crystal	space group	method	static dielectric constant
RuIn3	P42/mnm, tetragonal	ML-r2SCAN	36.1
Y2Nb2C5O18	Pmmm, orthorhombic	ML-r2SCAN	9.0
K2Sr4AlGaSn6	P21, monoclinic	ML-r2SCAN	19.2
LiZn4AgF10	Pnma, orthorhombic	ML-r2SCAN	8.9
LiMgSn3P5	Fmmm	ML-HSEsol	16.2
RbInW2O8	P-3m1, trigonal	ML-r2SCAN	6.13
Sr4Al4In3Br2N9	P21/m, monoclinic	ML-r2SCAN	15.8
Ba2CaHf2O7	I4/mmm, tetragonal	ML-r2SCAN	44.4
Cs3HgCl5	I4/mcm, tetragonal	ML-r²SCAN and r²SCAN+rVV10	7.1
ScYO2(O2)	P21/m, monoclinic	ML-r²SCAN0	12.4
Li5Co3Ge4O12	C2/m, monoclinic	ML-r²SCAN+U	14.0
copper germanate	Amm2, orthorhombic	ML-r²SCAN+U and HSE06	5.99